Predictions of a model fitted to DFT for possibly hypothetical materials

compound; symmetry; system; theory; remark; result
monolayer h-BN on AuIn2(111); -; -; ML-r²SCAN+rVV10 with HSE06 band edges; this method failed a lab check; electron barrier 2.69 eV
SrSi7As10; P1; sulfur substitutional on arsenic (SAs); ML-HSE; further charges may be stable; transition level above valence band (+1/0) 1.08 eV
Ba5LaMg4; P4/mmm; -; ML-r²SCAN; -; plasma frequency 2.49 eV
ScBa2Ir3; P4/mmm; -; ML-r²SCAN; -; plasma frequency 4.97 eV
Mg15NiS16 (211) surface; Im-3m; -; ML-BEEF-vdW, on RPBE's structures; -; adsorption energy of N by BEEF-vdW 1.80 eV
Al0.875Ga0.125As0.5P0.5/Al0.1875Ga0.8125As0.1875P0.8125 interface, strained to GaAs (001); -; -; ML-HSE06 + spin-orbit coupling; this method failed a lab check; electron barrier from the first layer into the second 0.14 eV
Bi2W; Pbcn; neutral bismuth monovacancy (VBi), Bi-rich; ML-r²SCAN; -; formation energy 1.49 eV
CrSe3 (2L); -; -; ML-r²SCAN+rVV10; this method failed a lab check; work of separation 0.367 J/m²